Machine-learning estimates, not calculations

diamond (carbon), Cu–As defect pair (Cu<sub>i</sub>–As<sub>C</sub>)
functional: ML-predicted HSE
remark: shallow levels aren't counted
donor level (+1/0) above E<sub>v</sub>: 2.68 eV

monoclinic hafnia, W–Ag defect pair (WHf–AgHf)
functional: ML-estimated HSE
remark: shallow levels aren't counted
triple acceptor level (-2/-3) below E<sub>c</sub>: 1.45 eV